According to ML-r2SCAN+rVV10 shifted to the HSE06 gap, Rb8In2O7 in P2_1/c has a n(0) of 1.75.

According to ML-r2SCAN+U+rVV10 shifted to the HSE06 gap, RbAgMoCl6 in P312 has a n(0) of 2.00.

According to ML-r2SCAN+U shifted to the HSE06 gap, NiCr(PO4)2 in P2_1/m has a n(0) of 2.27.

According to ML-r2SCAN+rVV10 shifted to the HSE06 gap, Na9Hg9I25Br2 in Cm has a n(0) of 2.10.

According to ML-r2SCAN shifted to the HSE06 gap, Ra3As2 in P42/nmc has a n(0) of 2.81.

According to ML-r2SCAN+U+rVV10 shifted to the HSE06 gap, Cs3K3HgCl8 in R-3m has a n(0) of 1.592.

According to ML-r2SCAN shifted to the HSE06 gap, Li2EuScS4 in P-1 has a n(0) of 2.57.

At the ML-r2SCAN+rVV10 shifted to the HSE06 gap level, ordered Rb0.5Na1.5Sc2GeS6 in Pmn2_1 shows a n(0) of 2.25.

According to ML-r2SCAN+rVV10 shifted to the HSE06 gap, RbLiMgS2 in I-4m2 has a n(0) of 1.94.

According to ML-r2SCAN shifted to the HSE06 gap, Y3NiGaS7 in C222_1 has a n(0) of 2.49.

According to ML-r2SCAN+rVV10 shifted to the HSE06 gap, C16H20N2O2 in P1 has a n(0) of 1.72.

At the ML-r2SCAN+rVV10 shifted to the HSE06 gap level, C9H11F3N2O3 in P-1 shows a n(0) of 1.63.

At the ML-r2SCAN+rVV10 shifted to the HSE06 gap level, ordered K0.25Li0.75TiCrSe4 in Cmcm shows a n(0) of 3.19.

At the ML-r2SCAN+rVV10 shifted to the HSE06 gap level, Tl2Mg(CO3)2 in R-3 shows a n(0) of 1.95.

According to ML-r2SCAN shifted to the HSE06 gap, SrBeI4 in I41/amd has a n(0) of 1.95.

At the ML-r2SCAN shifted to the HSE06 gap level, BaCaGeS4 in P21/m shows a n(0) of 2.21.

At the ML-r2SCAN shifted to the HSE06 gap level, K3LiPu2O9 in P-3m1 shows a n(0) of 2.23.

According to ML-r2SCAN+rVV10 shifted to the HSE06 gap, SrGeSe2 in Pmn21 has a n(0) of 3.01.

At the ML-r2SCAN shifted to the HSE06 gap level, Na6Li6Sn3Hg3S16 in P-1 shows a n(0) of 2.18.

At the ML-r2SCAN+rVV10 shifted to the HSE06 gap level, BaZnCl4 in Pbcn shows a n(0) of 1.72.

At the ML-r2SCAN shifted to the HSE06 gap level, In4SnGe2TeO12 in P1 shows a n(0) of 2.10.

At the ML-r2SCAN+U+rVV10 shifted to the HSE06 gap level, Cs4FeCl6F in F-43m shows a n(0) of 1.63.

At the ML-r2SCAN+U shifted to the HSE06 gap level, FeAu2RhO4 in P2/m shows a n(0) of 3.07.

According to ML-r2SCAN+rVV10 shifted to the HSE06 gap, C8H12BGaIO4S2 in C2/m has a n(0) of 1.81.